Estimated by a model fitted to DFT

When Ca on the Si sublattice as a nearest neighbour of the F_i defect in diamond cubic Si is calculated with estimated HSE06 (remark: shallow levels aren't counted), the transition level for 0/-1 relative to the VBM is 0.67 eV.